Compound	Method	Remark	Ideal work of separation [J m⁻²]
hexagonal Cr$_2$AlC(0001) on top of cubic BaSnO$_3$(100)	ML-r2SCAN+rVV10	this method failed a lab check	3.14
cubic NaBr(100) on top of wolframite InNbO$_4$(110), lattice match 2	ML-r2SCAN+rVV10	this method failed a lab check	0.46
cubic SnTe(100) on top of cubic BaSnO$_3$(110), lattice match 3	ML-r2SCAN+rVV10	this method failed a lab check	0.85
MAX-phase Ti$_2$AlN(0001) on top of orthorhombic Zn$_2$SnO$_4$(101) [spinel (111)]	ML-r2SCAN+rVV10	this method failed a lab check	3.29
rhombohedral CsICl$_2$(01$\bar{1}$2) on top of cubic CdSe(110), lattice match 3	ML-r2SCAN+rVV10	this method failed a lab check	0.29
cubic Ca$_3$BiN(100) on top of cubic VN(100)	ML-r2SCAN+rVV10	this method failed a lab check	1.36
bcc Ta(110) on top of tetragonal SnO$_2$(101)	ML-r2SCAN+rVV10	this method failed a lab check	4.88
L21 Co$_2$FeAl(110) on top of cubic CaO(100)	ML-r2SCAN+rVV10	this method failed a lab check	0.93
hexagonal C(0001) on top of triclinic CaGe$_2$O$_5$(010)	ML-r2SCAN+rVV10	this method failed a lab check	0.30
P4mm BaTiO3(100) on I-4 ZnGa2Te4(001), fit 2	ML-r2SCAN+rVV10	this method failed a lab check	1.10
CrB-type NiB(010) on top of trigonal TiSe$_2$(0001)	ML-r2SCAN+rVV10	this method failed a lab check	0.81
rock-salt LiI(110) on top of cubic PbTiO$_3$(100)	ML-r2SCAN+rVV10	this method failed a lab check	0.70
cubic ScF$_3$(110) on top of cubic Si(100), lattice match 4	ML-r2SCAN+rVV10	this method failed a lab check	0.89
4H-CdBr$_2$(0001) on top of cubic Rb$_2$S(111)	ML-r2SCAN+rVV10	this method failed a lab check	0.16
orthorhombic YGe$_3$(010) on top of fluorite-type PtIn$_2$(111)	ML-r2SCAN+rVV10	this method failed a lab check	1.87
TiSi$_2$(010) [Cmcm] on top of rhombohedral Ga$_2$O$_3$(10$\bar{1}$1)	ML-r2SCAN+rVV10	this method failed a lab check	2.38